Surrogate-model predictions

R-3m Sb(01-15) on Pnnm Bi2O2S(110) by ML-estimated r2SCAN+rVV10 (remark: this method failed a lab check: work of separation) -> work of interfacial separation 0.29 J/m²
tetragonal TiGa3(101) deposited on tetragonal HfO2(100) by ML-estimated r2SCAN+rVV10 (remark: this method failed a lab check: work of separation) -> work of interfacial separation 1.39 J/m²
cubic Nb(110) deposited on monoclinic MgV2O6(001) by ML-estimated r2SCAN+rVV10 (remark: this method failed a lab check: work of separation) -> work of interfacial separation 2.53 J/m²
P63mc CdSe(10-10) on P63mc BeO(11-20) by ML-estimated r2SCAN+rVV10 -> work of interfacial separation 0.29 J/m²